{"compound": "YNb2Rh9", "space_group": "P4/mmm", "method": "ML-r2SCAN", "C66 [GPa]": 152.9}